Surrogate-model predictions for known or invented materials (not simulated directly):

With ML-r2SCAN meta-GGA, we obtain for a NiAl contact to BAs(001) an interface energy of 1.4 J/m².
Calculations on a ZrAl₃ contact to O-terminated diamond(111) with ML-r2SCAN meta-GGA yield an interface energy of -5.6 J/m².